Values estimated by a neural network (not calculations).

BaSnO3(110) deposited on Ge(100) / ML-r2SCAN+rVV10 (remark: this method failed a lab check) / work of separation W_sep 1.56 J m⁻²
HoHg(110) deposited on NdB6(111) / ML-r2SCAN+rVV10 (remark: this method failed a lab check) / work of separation W_sep 2.01 J m⁻²
NaF(100) deposited on SiSe2(010) / ML-r2SCAN+rVV10 (remark: this method failed a lab check) / work of separation W_sep 0.18 J m⁻²
MgI2(0001) deposited on CsH(100) / ML-r2SCAN+rVV10 (remark: this method failed a lab check) / work of separation W_sep 0.12 J m⁻²
P6222 NbSi2(10-10) on Fm-3m BaO(100) / ML-r2SCAN+rVV10 (remark: this method failed a lab check) / work of separation W_sep 1.54 J m⁻²
RbLuO2(0001) deposited on InS(101) / ML-r2SCAN+rVV10 (remark: this method failed a lab check) / work of separation W_sep 0.32 J m⁻²
V8N(100) deposited on TiAlN2(001) [rock salt (100)] / ML-r2SCAN+rVV10 (remark: this method failed a lab check) / work of separation W_sep 4.14 J m⁻²
Nb3Ge(110) deposited on tetragonal PbTiO3(210) / ML-r2SCAN+rVV10 (remark: this method failed a lab check) / work of separation W_sep 2.94 J m⁻²
YF3(010) deposited on InF3(10-14) / ML-r2SCAN+rVV10 (remark: this method failed a lab check) / work of separation W_sep 1.18 J m⁻²
P-6m2 WC(10-10) on R-3m YOF(0001) / ML-r2SCAN+rVV10 (remark: this method failed a lab check) / work of separation W_sep 0.35 J m⁻²
Hf5Te4(100) deposited on Ti5Si3(10-10) / ML-r2SCAN+rVV10 (remark: this method failed a lab check) / work of separation W_sep 2.02 J m⁻²
ZrSe2(0001) deposited on ScAs(100) / ML-r2SCAN+rVV10 (remark: this method failed a lab check) / work of separation W_sep 0.46 J m⁻²
ScN(100) deposited on Sr3Ti2O7(001) / ML-r2SCAN+rVV10 (remark: this method failed a lab check) / work of separation W_sep 0.78 J m⁻²
Zn3Mo2O9(001) deposited on ZnWO4(010) / ML-r2SCAN+rVV10 (remark: this method failed a lab check) / work of separation W_sep 0.82 J m⁻²
hexagonal C(0001) deposited on AlGaN2(010) [wurtzite (10-10)], fit 3 / ML-r2SCAN+rVV10 (remark: this method failed a lab check) / work of separation W_sep 0.37 J m⁻²
cubic Pr2O3(110) deposited on Cu2O(110) / ML-r2SCAN+rVV10 (remark: this method failed a lab check) / work of separation W_sep 1.85 J m⁻²